Calculated results with some random noise added

approximate HSE06 hybrid DFT predicts that Si on Hf's site next to Ti on Hf's site in HfSiO4 (I41/amd) has an E_bind (neutral pair from neutral constituents, > 0 is attractive) of 0.12 eV.